Estimates for ideal, clean interfaces

1. Fm-3m Ag(110) on R-3 MgTiO3(10-14): ML-r2SCAN+rVV10 (remark: this method failed a lab check: work of separation) ideal work of separation (W_sep) 0.76 J/m²